1. SrBiAsO6 [P312]: ML-r²SCAN estimated energy gap including spin-orbit interaction 2.19 eV
2. Zr3Cu4Pd4 [Immm]: ML-r²SCAN estimated energy gap including spin-orbit interaction 0.00 eV